Throughout this document, values are a machine-learned model's estimates of what the named functional would produce, not calculations or measurements. Some random noise has been added.

Our ML-r2SCAN estimate of the segregation energy (dopant energy at the best interface site minus that inside the semiconductor) for Cr3Si on Si(001) with interstitial Ag at the interface (remark: an idealized interface) is -1.41 eV.
If ML-r2SCAN is used for V3Si on SiGe(001) with a single B atom replacing Si at the interface (remark: an idealized interface), the resulting energy of segregation (dopant at the optimal interface site minus dopant in the semiconductor) is about -1.8 eV.
In this work, the segregation energy per atom (most stable interface position minus a position inside the semiconductor) for the S_Ge substitutional defect at the interface that Ge(111) forms with Ir2Si (remark: an idealized interface) at the ML-r2SCAN level is -2.3 eV.
In the case of S on the Si sublattice where LaH2 meets Si(111) (remark: an idealized interface), the bulk-to-interface segregation energy from ML-r2SCAN is -1.00 eV.
